Machine-learning estimates, not calculations

zinc-blende Si0.5Ge0.5 (F-43m), nearest-neighbor Si(i)–Bi(Si) pair, alloy with ordered site occupancy by surrogate HSE (remark: shallow levels aren't counted) → transition level above valence band (+3/+1) 0.17 eV
diamond cubic Si (Fd-3m), C on Si's site next to interstitial vanadium (V, which isn't a vacancy) by ML-HSE (remark: shallow levels aren't counted) → transition level below conduction band (+1/0) 0.35 eV
C-type Y2O3, nearest-neighbor Zr(Y)–As(Y) pair by ML-predicted HSE → binding energy (positive if they attract) (Fermi level at the conduction band's bottom) 0.56 eV
hexagonal La2O3 (P-3m1), nearest-neighbor Ni(i)–Fe(La) pair by ML-predicted HSE → binding energy (positive if they attract) (Fe_La(0) + Ni_i(+1) → Fe_La–Ni_i(+1)) 0.87 eV
alpha-Al2O3 (R-3c), Sc on Al's site next to interstitial N by ML-HSE (remark: shallow levels aren't counted) → transition level above valence band (+2/+1) 1.43 eV
wurtzite ZnO (P63mc), Mo on Zn's site next to interstitial H by ML-estimated HSE (remark: shallow levels aren't counted) → transition level above valence band (+3/+2) 1.33 eV
rutile SnO2 (P42/mnm), P on Sn's site next to Ta on Sn's site by ML-estimated HSE → binding energy (positive if they attract) (P_Sn(+1) + Ta_Sn(+1) → P_Sn–Ta_Sn(+2)) -0.06 eV
4H-SiC (P63mc), B on Si's site next to interstitial Mn by ML-HSE (remark: shallow levels aren't counted) → transition level below conduction band (+2/+1) 2.57 eV
o-HfO2 (Pca21), nearest-neighbor Be(Hf)–B(Hf) pair by ML-predicted HSE → binding energy (positive if they attract) (B_Hf(0) + Be_Hf(0) → B_Hf–Be_Hf(0)) 1.52 eV
MgO, nearest-neighbor Hf(Mg)–F(O) pair by ML-HSE (remark: shallow levels aren't counted) → transition level below conduction band (+1/0) 0.34 eV
monoclinic ZrO2, nearest-neighbor Mn(Zr)–F(O) pair by ML-predicted HSE (remark: shallow levels aren't counted) → transition level above valence band (0/-1) 2.58 eV
2H-MoS2 (P63/mmc), nearest-neighbor F(i)–Se(S) pair by ML-predicted HSE → binding energy (positive if they attract) (between neutral defects) -0.03 eV
fluorite CeO2, nearest-neighbor F(i)–Be(i) pair by surrogate HSE (remark: shallow levels aren't counted) → transition level below conduction band (+2/+1) 2.92 eV
hafnon (HfSiO4), nearest-neighbor Cl(i)–Ta(Si) pair by ML-HSE → binding energy (positive if they attract) (Fermi level at the valence band's top) -0.32 eV
β-Ga2O3 (C2/m), nearest-neighbor Sn(Ga)–C(Ga) pair by ML-HSE → binding energy (positive if they attract) (C_Ga(+1) + Sn_Ga(+1) → C_Ga–Sn_Ga(+2)) -0.12 eV
GaSb, nearest-neighbor Sc(Ga)–S(Sb) pair by ML-estimated HSE → binding energy (positive if they attract) (Fermi level at the valence band's top) 0.43 eV